(130)-oriented Al1 Bi1 S5 Sr2 surface (Cmc2₁, no. 36), from the bulk band edges | ML-HSE06 | IP 5.68 eV